# A fitted model's guesses

Ta<sub>3</sub>Nb<sub>18</sub>Ge<sub>2</sub>Pt<sub>3</sub>Rh<sub>4</sub> (P4/mmm, no. 123); ML-r2SCAN meta-GGA; bulk resistivity at room temperature 89 μΩ·cm
Zr<sub>32</sub>N<sub>43</sub> (C2/m, no. 12), (101) surface; ML-r2SCAN meta-GGA; specific surface energy 1.4 J m-2
ZnMnTiP<sub>3</sub>O<sub>12</sub> (Cc, no. 9); ML-r²SCAN+U; m<sub>e</sub>* 2.0 mₑ
amorphous SiO<sub>2</sub>-P<sub>2</sub>O<sub>5</sub>-Al<sub>2</sub>O<sub>3</sub>-B<sub>2</sub>O<sub>3</sub> (molar ratio 58.2:24.1:10.6:7.1); ML-r²SCAN+rVV10 (remark: a learned potential made the glass); Young's modulus E 58 GPa
CrGaLa<sub>3</sub>S<sub>7</sub> (P6<sub>3</sub>, no. 173), (10-10) surface, from the bulk band edges; ML-HSE06 hybrid DFT; ionization potential 4.9 eV
Zr<sub>13</sub>Mg<sub>14</sub>H<sub>4</sub>O<sub>38</sub> (Pm, no. 6); ML-r²SCAN+U; formation energy per atom -3.2 eV/atom
CrSbAs<sub>2</sub>O<sub>8</sub> (Cm, no. 8), (11-1) surface, from the bulk band edges; ML-HSE06 hybrid DFT; ionization potential 7.7 eV
AgZnSc<sub>2</sub>LiS<sub>5</sub> (P-6, no. 174), neutral vacancy on the Li sublattice (V<sub>Li</sub>), Li-rich growth conditions; ML-r2SCAN meta-GGA; formation enthalpy 2.9 eV